Crystal & Symmetry & System & Method & Remark & Result \\
\hline
AgAu5Sn6 & C2/m & (112) surface & ML-DFT (r2SCAN) & - & work function 4.40 eV \\
Hf28Se72 glass & - & - & ML-r2SCAN+rVV10 & a learned potential made the glass & Young's modulus 37.5 GPa \\